None of the values below was calculated or measured; each is a machine-learned estimate of what the named method would yield. Some random noise has been added.

Next is a pair of adjacent defects in α-Al2O3 comprising a single Au interstitial and Si substituting for O (remark: all defects neutral), where ML-estimated HSE06 puts the defect-pair binding energy at 2.1 eV.
The predicted neutral complex binding energy for SnO2 (P42/mnm) with Ba on the Sn sublattice sitting right next to Ta occupying one Sn site, using ML-estimated HSE06, is about 2.94 eV.
The predicted pair binding energy for N substituting for O with Mg substituting for Hf as its nearest neighbour in polar orthorhombic HfO2 (remark: all defects neutral), using ML-estimated HSE06, is 0.39 eV.
The ML-estimated HSE06 result for the pairing energy (isolated neutral defects minus neutral pair, positive if bound) of the nearest-neighbour pair of Se on the C sublattice and the Cr_i defect in 4H-SiC is 0.5 eV.
For Bi on the O sublattice as a nearest neighbour of the Bi_Si substitutional defect in hafnon, HfSiO4, the ML-estimated HSE06 defect binding energy (pair and separate parts all uncharged, positive means bound) is 6.2 eV.
The ML-estimated HSE06 result for the binding energy (drop in energy from two distant neutral defects to one neutral pair) of N on the O sublattice next to Zn substituting for Zr in ZrSiO4 is about 1.5 eV.
